# Properties predicted by machine learning (not first-principles results)

## Cs3Rb2AgBi2 in R-3m
ML-r2SCAN+rVV10 results
m<sub>h</sub>*: 1.36 m_0

## MgMn3CrO8 in C2/m
ML-r2SCAN+U results
m<sub>h</sub>*: 2.49 m_0

## Sn(SCTe)<sub>2</sub> in P-1
ML-r2SCAN+rVV10 results
m<sub>h</sub>*: 0.63 m_0

## Sr<sub>2</sub>BiBAs<sub>2</sub>Br<sub>10</sub>F<sub>10</sub> in P-1
ML-r²SCAN results
m<sub>h</sub>*: 3.8 m_0

## TlWTcO<sub>6</sub> in C2/c
ML-r²SCAN results
m<sub>h</sub>*: 2.74 m_0

## Zn<sub>2</sub>NiPbO<sub>6</sub> in P2<sub>1</sub>/c
ML-r2SCAN+U results
m<sub>h</sub>*: 3.4 m_0

## CsRbSc<sub>4</sub>F<sub>14</sub> in Iba2
ML-r²SCAN results
m<sub>h</sub>*: 15.9 m_0

## BeCdI<sub>3</sub>Br in Pc
ML-r2SCAN+rVV10 results
m<sub>h</sub>*: 1.92 m_0

## Cr3OsO6F2 in P21212
ML-r2SCAN+rVV10 results
m<sub>h</sub>*: 4.9 m_0

## Ca<sub>4</sub>Al<sub>6</sub>O<sub>12</sub>(SO<sub>4</sub>) in I-4
ML-r²SCAN results
m<sub>h</sub>*: 14.6 m_0

## CsRbAgTeBr in Cmc2<sub>1</sub>
ML-r2SCAN+rVV10 results
m<sub>h</sub>*: 0.80 m_0

## Ra<sub>6</sub>PuU<sub>3</sub>Ge<sub>2</sub>O<sub>18</sub> in P2
ML-r2SCAN+U results
m<sub>h</sub>*: 20.4 m_0

## MoPO4·H2O in C2/c
ML-r²SCAN results
m<sub>h</sub>*: 5.4 m_0

## C20H22Zr4I2N4O2 in P-1
ML-r2SCAN+rVV10 results
m<sub>h</sub>*: 6.0 m_0

## PbTiGe<sub>2</sub>S<sub>8</sub> in I-4m2
ML-r²SCAN results
m<sub>h</sub>*: 1.01 m_0

## MnAl<sub>2</sub>TiO<sub>6</sub> in R3
ML-r2SCAN+U results
m<sub>h</sub>*: 9.1 m_0

## ZnAl<sub>2</sub>P<sub>2</sub>S in Pca2<sub>1</sub>
ML-r2SCAN+rVV10 results
m<sub>h</sub>*: 0.76 m_0

## C<sub>12</sub>H<sub>20</sub>CoN<sub>10</sub>O<sub>6</sub> in Cmmm
ML-r2SCAN+rVV10 results
m<sub>h</sub>*: 18.2 m_0

## Al<sub>9</sub>PbBi<sub>2</sub>Sb<sub>7</sub>Te in R3m
ML-r²SCAN results
m<sub>h</sub>*: 0.43 m_0

## C<sub>10</sub>H<sub>13</sub>ClN<sub>2</sub>O<sub>4</sub> in P2<sub>1</sub>
ML-r2SCAN+rVV10 results
m<sub>h</sub>*: 8.7 m_0

## Na3SbSe3 in Pbca
ML-r²SCAN results
m<sub>h</sub>*: 2.83 m_0

## CsHgCuCl4 in P21/m
ML-r2SCAN+rVV10 results
m<sub>h</sub>*: 4.3 m_0

## K<sub>6</sub>MgBr<sub>2</sub>Cl<sub>6</sub> in Fm-3m
ML-r²SCAN results
m<sub>h</sub>*: 8.2 m_0

## Cr<sub>2</sub>Ga<sub>2</sub>PbI<sub>4</sub>Br<sub>6</sub>Cl<sub>2</sub> in P2<sub>1</sub>
ML-r2SCAN+U+rVV10 results
m<sub>h</sub>*: 5.5 m_0

## Na4Ni3MnO8 in C2/m
ML-r2SCAN+U results
m<sub>h</sub>*: 3.19 m_0

## SrSi<sub>5</sub>Ag<sub>2</sub>SeS<sub>7</sub> in P-1
ML-r²SCAN results
m<sub>h</sub>*: 1.14 m_0

## C<sub>2</sub>H<sub>6</sub>NO<sub>4</sub>RbS<sub>2</sub> in P-1
ML-r2SCAN+rVV10 results
m<sub>h</sub>*: 17.4 m_0

## CuGa<sub>2</sub>RhS<sub>5</sub> in Pc
ML-r2SCAN+rVV10 results
m<sub>h</sub>*: 1.57 m_0

## KNbOBr<sub>2</sub>Cl<sub>2</sub> in C2
ML-r2SCAN+rVV10 results
m<sub>h</sub>*: 2.59 m_0

## ZnTeO3 in P21/c
ML-r²SCAN results
m<sub>h</sub>*: 3.6 m_0

## LiGaWO<sub>5</sub> in C2/c
ML-r²SCAN results
m<sub>h</sub>*: 3.23 m_0

## Rb<sub>5</sub>NiOF<sub>5</sub> in P4/mmm
ML-r2SCAN+U results
m<sub>h</sub>*: 6.0 m_0